Estimates for ideal, clean interfaces

R-3m Y2C(0001) on Fd-3m C(110) | ML-estimated r2SCAN+rVV10 (remark: this method failed a lab check: work of separation) | ideal work of separation 4.08 J/m2
titanium carbide (100) [Fm-3m] grown on CdZnTe₂(100) [P-4m2] [zincblende (110)] | ML-estimated r2SCAN+rVV10 (remark: this method failed a lab check: work of separation) | ideal work of separation 0.59 J/m2
thallium(0001) [P6₃/mmc] grown on Gd₂BiO₂(101) [I4/mmm] | ML-estimated r2SCAN+rVV10 | ideal work of separation 0.72 J/m2
I4/mmm Hf3Te2(001) on P42/mnm MoO2(001) | ML-estimated r2SCAN+rVV10 | ideal work of separation 0.65 J/m2
lanthanum dihydride (111) [Fm-3m] grown on Nb₅Se₄(100) [I4/m] | ML-estimated r2SCAN+rVV10 | ideal work of separation 1.14 J/m2
SrPd₂(100) [Fd-3m] grown on iridium(110) [Fm-3m] | ML-estimated r2SCAN+rVV10 | ideal work of separation 3.41 J/m2
LaCuO₂(01-12) [R-3m] grown on bismuth vanadate (110) [C2/c] | ML-estimated r2SCAN+rVV10 | ideal work of separation 1.01 J/m2
hafnium oxide (11-1) [P2₁/c] grown on indium arsenide (110) [F-43m] | ML-estimated r2SCAN+rVV10 | ideal work of separation 0.67 J/m2